Estimated by a model fitted to DFT

{"compound": "ferroelectric orthorhombic HfO2", "system": "Na_i-Mg_Hf associate", "method": "ML-predicted DFT-HSE06", "remark": "shallow levels aren't counted", "(+/-) charge transition level above the VBM [eV]": 0.96}
{"compound": "wurtzite AlN", "space_group": "P6_3mc, no. 186", "system": "Te_N-Ta_Al associate", "method": "ML-estimated DFT-HSE06", "remark": "shallow levels aren't counted", "(0/-) charge transition level above the VBM [eV]": 4.82}
{"compound": "rhombohedral AlLaO3", "system": "Cl_i-Va_O associate", "method": "estimated DFT-HSE06", "remark": "shallow levels aren't counted", "(+/0) charge transition level above the VBM [eV]": 4.22}
{"compound": "theta-Al2O3", "space_group": "C2/m, no. 12", "system": "Cu_i-Fe_Al associate", "method": "ML-DFT-HSE06", "remark": "shallow levels aren't counted", "(-/2-) charge transition level above the VBM [eV]": 6.54}
{"compound": "diamond cubic Si", "space_group": "Fd-3m, no. 227", "system": "interstitial nitrogen atom complexed with substitutional vanadium", "method": "surrogate DFT-HSE06", "remark": "shallow levels aren't counted", "(+/0) charge transition level above the VBM [eV]": 0.05}
{"compound": "4H-SiC", "space_group": "P63mc", "system": "Ag on Si's site next to N on C's site", "method": "estimated DFT-HSE06", "remark": "shallow levels aren't counted", "(+/0) charge transition level above the VBM [eV]": 0.31}
{"compound": "quartz (O2Si)", "space_group": "P3_221, no. 154", "system": "interstitial vanadium atom complexed with substitutional zirconium on the silicon site", "method": "estimated DFT-HSE06", "remark": "shallow levels aren't counted", "(+/0) charge transition level above the VBM [eV]": 5.28}
{"compound": "HfO4Zr", "space_group": "Pc, no. 7", "system": "N_O-Ge_Zr associate, ordered alloy structure", "method": "ML-DFT-HSE06", "remark": "shallow levels aren't counted", "(+/-) charge transition level above the VBM [eV]": 2.13}